| compound | space group | theory | mh* (∥ c) [m0] |
|---|---|---|---|
| rhombohedral Sn3MnK2O8 | R3m | ML-r²SCAN+U | 23 |
| rhombohedral ordered Sr0.8Ca0.2Te | R-3m | ML-r²SCAN+rVV10 | 0.7 |
| orthorhombic RuSrO4 | Cmmm | ML-r²SCAN+U | 2.6 |
| orthorhombic Li2KP | Pmmn | ML-r²SCAN+rVV10 | 13 |
| beta-BiKSe2 | - | ML-r²SCAN+rVV10 | 6 |
| orthorhombic HgY2S4 | Pnma | ML-r²SCAN+rVV10 | 1.6 |
| orthorhombic SnCa2Se4 | Pbam | ML-r2SCAN | 0.8 |
| orthorhombic WHfTi2O8 | Cmmm | ML-r²SCAN+U | 4 |
| tetragonal Zn2CsKO3 | P42/mnm | ML-r2SCAN | 4 |
| rhombohedral Cs9Sc2Te3Au3S6 | R-3c | ML-r²SCAN+rVV10 | 2.9 |
| monoclinic TlGd4AcTe2O11 | P21 | ML-r2SCAN | 5 |
| monoclinic RbGeICl2 | Cm | ML-r²SCAN+rVV10 | 0.17 |
| orthorhombic VNa3OS3 | Pnma | ML-r2SCAN | 5 |
| orthorhombic Ti3Er2BaO10 | Cmcm | ML-r2SCAN | 4 |
| triclinic InSbSeS2 | P1 | ML-r²SCAN+rVV10 | 1.2 |
| orthorhombic TcMo7S16 | Amm2 | ML-r²SCAN+rVV10 | 2.3 |